According to ML-r2SCAN+rVV10 on a learned potential's paths, chlorine interstitial migration in Cl4K2Pt (space group P4/mmm, no. 123) (ion charge: -1, path: the easiest) has a diffusion barrier of 0.8 eV. According to ML-r2SCAN+rVV10, Rb2S2SeTi (space group P21, no. 4) has a hole effective mass mh* of 1.6 m0. At the ML-r²SCAN level, Mo3OsReTa3 (space group Ia-3, no. 206) shows a formation energy per atom of -0.3 eV per atom. According to ML-r²SCAN, BaF4Zn (space group I41/a, no. 88) has a CBM effective mass of 0.6 m0. At the ML-r²SCAN level, CsHMoO9P2 (space group P21/c, no. 14) shows a formation energy per atom of -2.2 eV per atom. At the ML-HSE level, a chlorine atom occupying an oxygen lattice site in La2O5Pd2 (space group P42/m, no. 84) (remark: further charges may be stable) shows a trap level Et − Ev (+1/0) of 2.1 eV. According to ML-r²SCAN, ErBi on BP(001) has an interfacial energy of 0.9 J m-2. At the ML-HSE level, amorphous Mg71Y18Si11 oxide (remark: a learned potential made the glass) shows an estimated E_gap (incl. tail states) of 4.7 eV. According to ML-r2SCAN+U and HSE06, Ni3VO4(PO4) (space group C2/m) has a high-frequency relative permittivity of 4.0. At the ML model of a dielectric-dependent hybrid+SOC level, the lead zirconate/lead metastannate interface, pseudomorphic on SrZr0.75Sn0.25O3(001) (remark: this method failed a lab check) shows a ΔEv (PbZrO3 relative to PbSnO3) of 0.3 eV. At the ML-r2SCAN+rVV10 and HSE06 level, F5O2Ti (space group C2, no. 5) shows a static dielectric constant of 10. At the ML-r²SCAN level, HfV2B (space group Cmcm) shows a Drude plasma frequency of 3.3 eV. At the ML-r²SCAN level, a-C7H19Si74 (2.200 g/cm3) (remark: a learned potential made the glass) shows a static k value of 15. According to ML-r2SCAN+rVV10, amorphous La67Al33 oxynitride with 15% N (remark: a learned potential made the glass) has an energy of formation from the elements of -3.2 eV per atom. At the ML-r²SCAN level, a (21-31) slab of FeO3Pb (space group R-3, no. 148) shows a valence band maximum below the vacuum level of 5.3 eV. At the ML-r2SCAN+rVV10 level, single-layer bismuth telluride contacted by antimony(0001) shows an unrelaxed W_sep of 0.3 J m-2. According to ML-r2SCAN+rVV10, rhombohedral Bi2Te2Se(0001) with a tetragonal niobium arsenide (101) overlayer (remark: this method failed a lab check) has an interface separation energy of 1.0 J m-2. At the ML-r²SCAN level, SSbTa8 (space group P4mm, no. 99) shows a room-temperature resistivity of 49 uOhm cm. According to ML-r²SCAN, a dilute Ba solute in Mn (space group P4132, no. 213) has a dissolution energy from the elemental solute of 4.1 eV. According to ML-r²SCAN, La5S11V2 (space group Pnnm, no. 58) has a shear modulus of 37 GPa. According to ML-r2SCAN+rVV10 with HSE06 band edges, Pm-3m ScPd3(110) on P4/nmm WO3(001) (remark: this method failed a lab check) has a Schottky barrier Φn of -0.8 eV. According to ML-HSE, Bi2O2Se3Sr2 (space group C2/m, no. 12) has a high-frequency relative permittivity of 8. At the ML-r²SCAN level, Mn5PTe3Ti3 (space group P4/nmm, no. 129) shows a formation energy per atom of -0.5 eV per atom. According to ML-HSE, Ag4Se8Te3 (space group R-3m, no. 166) has an estimated E_gap of 0.0 eV.